Estimates from a network trained on simulations for possibly hypothetical materials (not first-principles results):

1L-GaS/Zr(0001) by ML-r2SCAN+rVV10 → unrelaxed W_sep 5.7 J/m^2
1L-BiOI/NbC(100) by ML-r2SCAN+rVV10 → unrelaxed W_sep 0.5 J/m^2
1L-α-In2Se3 (tetrahedral In down)/Mg(10-10) by ML-r2SCAN+rVV10 → unrelaxed W_sep 1.1 J/m^2
1L-InSe/NiSi2(110) by ML-r2SCAN+rVV10 → unrelaxed W_sep 0.3 J/m^2
1L-h-BN/Cd(0001) by ML-r2SCAN+rVV10 → unrelaxed W_sep 0.3 J/m^2
1L-PtS2/Zr(0001) by ML-r2SCAN+rVV10 → unrelaxed W_sep 5.2 J/m^2
1L-SnS/Ta(110) by ML-r2SCAN+rVV10 → unrelaxed W_sep 4.6 J/m^2
1L-PtTe2/PdBi2 by ML-r2SCAN+rVV10 → unrelaxed W_sep 0.5 J/m^2
1L-MoTe2/Ta2Se by ML-r2SCAN+rVV10 → unrelaxed W_sep 0.3 J/m^2
1L-MoTe2/Ag(110) by ML-r2SCAN+rVV10 → unrelaxed W_sep 0.8 J/m^2
1L-MoSi2N4/Ta(100) by ML-r2SCAN+rVV10 → unrelaxed W_sep 0.9 J/m^2
1L-MoTe2/TiS2 by ML-r2SCAN+rVV10 → unrelaxed W_sep 0.3 J/m^2